{"compound": "amorphous Si50Ti29Ir21 oxynitride with 27% N", "method": "ML-r2SCAN+rVV10", "remark": "a learned potential made the glass", "average cation coordination": 4.5}
{"compound": "non-crystalline zirconium niobium boron magnesium oxide (Nb/(Zr+Nb+B+Mg) = 0.25, B/(Zr+Nb+B+Mg) = 0.09, Mg/(Zr+Nb+B+Mg) = 0.07)", "method": "ML-r2SCAN+rVV10", "remark": "a learned potential made the glass", "average cation coordination": 6.0}
{"compound": "non-crystalline SiTiON (28.1 at.% Si, 8.4 at.% Ti, 44.4 at.% O and 19 at.% N)", "method": "ML-r2SCAN+rVV10", "remark": "a learned potential made the glass", "average cation coordination": 4.2}
{"compound": "amorphous Si50P43B7 oxide", "method": "ML-r2SCAN+rVV10", "remark": "a learned potential made the glass", "average cation coordination": 4.0}
{"compound": "non-crystalline hafnium yttrium tantalum oxide (Y/(Hf+Y+Ta) = 0.23, Ta/(Hf+Y+Ta) = 0.16)", "method": "ML-r2SCAN+rVV10", "remark": "a learned potential made the glass", "average cation coordination": 6.4}
{"compound": "amorphous Sn71P18Lu11 oxide", "method": "ML-r2SCAN+rVV10", "remark": "a learned potential made the glass", "average cation coordination": 5.6}
{"compound": "amorphous Fe75Hf15Y10 oxide", "method": "ML-r2SCAN+rVV10", "remark": "a learned potential made the glass", "average cation coordination": 5.4}
{"compound": "amorphous C86Hf14 oxynitride with 49% N", "method": "ML-r2SCAN+rVV10", "remark": "a learned potential made the glass", "average cation coordination": 4.1}